ML estimates for real and hypothetical materials:

Task: estimate the ML-DFT-r2SCAN result for a Cr3Si contact on AlGaSb2(001).
Answer: interfacial energy 1.99 J m⁻²

Q: What does ML-DFT-r2SCAN give for a Ni5Ga3 contact on Si(001)?
A: The interfacial energy is 0.37 J m⁻².

Task: estimate the ML-DFT-r2SCAN result for an Ag3Sb contact on ZnS(001).
Answer: interfacial energy 0.73 J m⁻²

Task: estimate the ML-DFT-r2SCAN result for a ZrNi2Si2 contact on AlGaN2(10-10).
Answer: interfacial energy 1.40 J m⁻²

Task: estimate the ML-DFT-r2SCAN result for a TaAl3 contact on GaAs(110).
Answer: interfacial energy 1.23 J m⁻²

Task: estimate the ML-DFT-r2SCAN result for an YB2 contact on β-Ga2O3(001).
Answer: interfacial energy -2.38 J m⁻²

Task: estimate the ML-DFT-r2SCAN result for a Pt3Sn contact on Cd2SeTe(110).
Answer: interfacial energy 0.72 J m⁻²

Q: What does ML-DFT-r2SCAN give for a FeGe contact on CdS(0001)?
A: The interfacial energy is 1.23 J m⁻².

Task: estimate the ML-DFT-r2SCAN result for IrGa on c-BN(001).
Answer: interfacial energy 4.01 J m⁻²

Task: estimate the ML-DFT-r2SCAN result for a MnSi contact on SiGe(110).
Answer: interfacial energy 2.16 J m⁻²

Task: estimate the ML-DFT-r2SCAN result for a ZrRu contact on Si(001), with segregated Bi.
Answer: interfacial energy 0.76 J m⁻²

Q: What does ML-DFT-r2SCAN give for an YCu5 contact on SiGe(110)?
A: The interfacial energy is 0.34 J m⁻².

Task: estimate the ML-DFT-r2SCAN result for a NbSi2 contact on GaN(000-1).
Answer: interfacial energy 1.72 J m⁻²

Q: What does ML-DFT-r2SCAN give for ScCu on β-Ga2O3(001)?
A: The interfacial energy is -4.47 J m⁻².

Q: What does ML-DFT-r2SCAN give for YSb on H-terminated diamond(110)?
A: The interfacial energy is 0.23 J m⁻².

Task: estimate the ML-DFT-r2SCAN result for a ScNi2Ga contact on GaN(000-1).
Answer: interfacial energy 0.35 J m⁻²

Q: What does ML-DFT-r2SCAN give for a HfSi2 contact on diamond(111)?
A: The interfacial energy is 2.68 J m⁻².

Task: estimate the ML-DFT-r2SCAN result for a MgRh contact on 4H-SiC(000-1).
Answer: interfacial energy 1.16 J m⁻²

Task: estimate the ML-DFT-r2SCAN result for an IrSn contact on InAlAs2(110).
Answer: interfacial energy 0.71 J m⁻²

Task: estimate the ML-DFT-r2SCAN result for a FeAl contact on CdTe(110).
Answer: interfacial energy 1.01 J m⁻²

Task: estimate the ML-DFT-r2SCAN result for Mo2B on Cd2SeTe(110).
Answer: interfacial energy 1.72 J m⁻²

Task: estimate the ML-DFT-r2SCAN result for a La contact on c-BN(001).
Answer: interfacial energy 1.87 J m⁻²

Task: estimate the ML-DFT-r2SCAN result for a Na contact on InGaAs2(110).
Answer: interfacial energy -0.88 J m⁻²

Q: What does ML-DFT-r2SCAN give for an YAg contact on GaN(0001)?
A: The interfacial energy is 0.08 J m⁻².

Q: What does ML-DFT-r2SCAN give for a HfRh contact on BeTe(001)?
A: The interfacial energy is 0.56 J m⁻².

Q: What does ML-DFT-r2SCAN give for NbO on β-Ga2O3(-201)?
A: The interfacial energy is -2.58 J m⁻².

Q: What does ML-DFT-r2SCAN give for an Er3Si5 contact on InGaP2(110)?
A: The interfacial energy is -0.18 J m⁻².

Task: estimate the ML-DFT-r2SCAN result for HfOs on SiGe(110).
Answer: interfacial energy 1.00 J m⁻²

Q: What does ML-DFT-r2SCAN give for La on AlP(110)?
A: The interfacial energy is -2.29 J m⁻².

Task: estimate the ML-DFT-r2SCAN result for a ScGa3 contact on ZnSe(110).
Answer: interfacial energy -0.04 J m⁻²

Q: What does ML-DFT-r2SCAN give for a La5Si3 contact on 3C-SiC(001)?
A: The interfacial energy is 1.53 J m⁻².

Task: estimate the ML-DFT-r2SCAN result for ScNiGa2 on ZnSe(001).
Answer: interfacial energy -0.02 J m⁻²